crystal; symmetry; case; method; remark; result
Si₂BAs; I-42d, no. 122; interstitial F; an ML model of the study of a defect (r2SCAN, against HSE06's band edges); further charges may be stable; formation energy of the defect with the Fermi level at mid-gap, under growth conditions that favour it 3.04 eV
C₂₆H₂₆O₂N₁₀Se₁₄; P-1, no. 2; (011) surface plane; ML-r2SCAN+rVV10; -; VBM depth below vacuum 4.95 eV